crystal  space group  theory  result
Li3Hg2NpS6  C2/m  ML-DFT (r2SCAN)  effective mass of a hole (m*h) 2.53 m0
RbPrS2  R-3m  ML-r²SCAN+rVV10  effective mass of a hole (m*h) 1.09 m0
NbGe2RhF14  P-1  ML-r²SCAN+rVV10  effective mass of a hole (m*h) 16.8 m0
MgCo2F6  P-31m  ML-r²SCAN+U  effective mass of a hole (m*h) 20.8 m0
CaBi7Ti6O24  P1  ML-DFT (r2SCAN)  effective mass of a hole (m*h) 3.5 m0
Sr6Br11N3Cl4  Cm  ML-DFT (r2SCAN)  effective mass of a hole (m*h) 9.0 m0
CsV7In8P2O35  C222  ML-DFT (r2SCAN)  effective mass of a hole (m*h) 7.7 m0
Na5Al3V4Cl26  Cmce  ML-r²SCAN+U  effective mass of a hole (m*h) 23.2 m0
Se11H20N2O  P2_1  ML-r²SCAN+rVV10  effective mass of a hole (m*h) 3.8 m0
Hg2Zn2TeS3  C2  ML-r²SCAN+rVV10  effective mass of a hole (m*h) 0.61 m0
KErMnSe3  Cmcm  ML-r²SCAN+rVV10  effective mass of a hole (m*h) 2.37 m0
Y3U4Ta3O20  P222_1  ML-r²SCAN+U  effective mass of a hole (m*h) 16.9 m0
KBi(SO4)2·H2O  P3221  ML-DFT (r2SCAN)  effective mass of a hole (m*h) 4.6 m0
SrNaScSe3  P-6m2  ML-r²SCAN+rVV10  effective mass of a hole (m*h) 0.72 m0
C22F14  P2_1/c  ML-DFT (r2SCAN)  effective mass of a hole (m*h) 4.4 m0
Si9O17  P3_1  ML-DFT (r2SCAN)  effective mass of a hole (m*h) 2.56 m0
CsTl2KCl6  P-1  ML-r²SCAN+rVV10  effective mass of a hole (m*h) 2.14 m0
C9H12N4O3  P-1  ML-r²SCAN+rVV10  effective mass of a hole (m*h) 8.6 m0
Li7BiTe2  I4/mmm  ML-r²SCAN+rVV10  effective mass of a hole (m*h) 0.52 m0
Yb3SnGe2I12  P2/m  ML-r²SCAN+rVV10  effective mass of a hole (m*h) 37 m0
HgBe4Te4S  R3m  ML-HSE06 with spin-orbit coupling where it matters, averaged at 300 K, over all directions  average effective mass of holes with the HSE06 hybrid functional 0.41 m0
Li5PaO5  C2/m  ML-DFT (r2SCAN)  effective mass of a hole (m*h) 2.08 m0
Sr4PCl5  Immm  ML-r²SCAN+rVV10  effective mass of a hole (m*h) 1.11 m0
C7H5MgNO5  P21/c  ML-r²SCAN+rVV10  effective mass of a hole (m*h) 7.4 m0